Rough figures, taken from calculations and perturbed at random

{"formula": "orthorhombic HfO2", "sg": "Pca2_1, No. 29", "case": "magnesium–titanium complex (Mg_Hf–Ti_Hf)", "xc": "approximate DFT-HSE06", "remark": "the host may rearrange around Mg_Hf–Ti_Hf(+1); a lower state of Mg_Hf–Ti_Hf(+1) may be missing; the host may rearrange around Mg_Hf–Ti_Hf(0)", "donor level (+/0) above Ev [eV]": 0.67}